Machine-learning estimates, not calculations

- monoclinic HfO2 (P21/c), Ti on Hf's site next to interstitial Ni: ML-HSE06 association energy for n-type limit, E_F = E_c (positive if bound) 0.13 eV
- low quartz (silica), Ca_Si–Ga_Si: estimated HSE06 association energy for E_F = E_v + E_g/2 (positive if bound) -1.08 eV
- theta-alumina, Be_Al–S_O: ML-predicted HSE06 association energy for p-type limit, E_F = E_v (positive if bound) 3.18 eV
- 4H-silicon carbide, Cl_C–In_C: estimated HSE06 association energy for neutral defects (positive if bound) 1.86 eV
- diamond cubic silicon (Fd-3m, cubic), Fe_i–N_i: ML-estimated HSE06 association energy for Fe_i (q = 0) + N_i (q = 0) → (Fe_i–N_i) (q = 0) (positive if bound) 1.46 eV
- C (Fd-3m), vacancy of C next to interstitial Mn: ML-estimated HSE06 association energy for V_C (q = -2) + Mn_i (q = 0) → (V_C–Mn_i) (q = -2) (positive if bound) 7.78 eV
- h-boron nitride, Ca_B–Mg_B: ML-predicted HSE06 association energy for E_F = E_v + E_g/2 (positive if bound) 0.48 eV
- diamond-cubic germanium, C substitutional next to interstitial vanadium: ML-estimated HSE06 association energy for C_Ge (q = 0) + vanadium_i (q = +2) → (C_Ge–vanadium_i) (q = +2) (positive if bound) 0.14 eV
- rutile germanium dioxide, Fe_Ge–Si_O: estimated HSE06 association energy for Fe_Ge (q = -1) + Si_O (q = +2) → (Fe_Ge–Si_O) (q = +1) (positive if bound) 1.88 eV
- wurtzite aluminum nitride, Fe_Al–K_Al: ML-HSE06 association energy for Fe_Al (q = -1) + K_Al (q = -2) → (Fe_Al–K_Al) (q = -3) (positive if bound) -0.81 eV
- IGZO (P2/m, monoclinic), Mn_Zn–Zn_O, an ordered alloy: surrogate HSE06 association energy for p-type limit, E_F = E_v (positive if bound) -0.88 eV
- wurtzite gallium nitride (P63mc, hexagonal), F_N–O_i: surrogate HSE06 association energy for neutral defects (positive if bound) 4.46 eV
- β-Ga2O3 (C2/m), Ti on Ga's site next to interstitial Li: surrogate HSE06 association energy for neutral defects (positive if bound) 0.03 eV
- zinc-blende gallium arsenide, F_i–Mn_i: ML-estimated HSE06 association energy for F_i (q = -1) + Mn_i (q = 0) → (F_i–Mn_i) (q = -1) (positive if bound) 0.33 eV